Predictions of a model fitted to DFT (not first-principles results).

With ML-r2SCAN+rVV10, we obtain for ZrGeTe$_4$ (Cmc2$_1$) (remark: without LO-TO splitting) a highest-frequency Γ mode without LO–TO splitting of 245 cm⁻¹.
With ML-r2SCANh, we obtain for Na$_2$Zn$_4$Mo$_4$SiO$_{16}$F$_6$ (C2/m) (remark: without LO-TO splitting) a highest-frequency Γ mode without LO–TO splitting of 1024 cm⁻¹.
With ML-r2SCAN+rVV10, we obtain for ordered Cs$_{0.5}$Li$_{0.5}$BrCl (P2/m) (remark: without LO-TO splitting) a highest-frequency Γ mode without LO–TO splitting of 340 cm⁻¹.
With ML-r2SCAN+rVV10, we obtain for K$_8$HgAs$_2$PtSe$_6$S$_4$ (P1) (remark: without LO-TO splitting) a highest-frequency Γ mode without LO–TO splitting of 391 cm⁻¹.
With ML-HSEsol, we obtain for Cs2RbNa3Y2I12 (P-1) (remark: without LO-TO splitting) a highest-frequency Γ mode without LO–TO splitting of 195 cm⁻¹.
Calculations on BaPuO3 (Pm-3m) with ML-r2SCAN+U (remark: without LO-TO splitting) yield a highest-frequency Γ mode without LO–TO splitting of 484 cm⁻¹.
Calculations on AlBH$_2$O$_4$ (P2$_1$/c) with ML-r2SCAN meta-GGA (remark: without LO-TO splitting) yield a highest-frequency Γ mode without LO–TO splitting of 3418 cm⁻¹.
With ML-r2SCAN meta-GGA, we obtain for CoSe (P63/mmc) (remark: without LO-TO splitting) a highest-frequency Γ mode without LO–TO splitting of 220 cm⁻¹.
With ML-r2SCAN+U, we obtain for FeTl3O6 (C2/m) (remark: without LO-TO splitting) a highest-frequency Γ mode without LO–TO splitting of 577 cm⁻¹.
Calculations on In4SnTe4 (Cmme) with ML-r2SCAN+rVV10 (remark: without LO-TO splitting) yield a highest-frequency Γ mode without LO–TO splitting of 177 cm⁻¹.
Calculations on Nb$_3$BiB$_4$Te$_4$O$_{24}$ (Pccm) with ML-HSE06 hybrid DFT (remark: without LO-TO splitting) yield a highest-frequency Γ mode without LO–TO splitting of 1298 cm⁻¹.
With ML-r2SCANh, we obtain for Ba$_2$Sr$_3$Ta$_6$Sn$_{12}$O$_{44}$ (P-3m1) (remark: without LO-TO splitting) a highest-frequency Γ mode without LO–TO splitting of 852 cm⁻¹.